Surrogate-model predictions

[surrogate r2SCAN] 4H-SiC, diffusion of Si-site Zr via Si vacancies, q=-2: migration barrier = 3.54 eV
[ML-HSE06] monoclinic HfO2, pair made of N replacing O and interstitial K (remark: shallow levels aren't counted): charge-state transition level (2+/3+) referenced to the VBM = 1.45 eV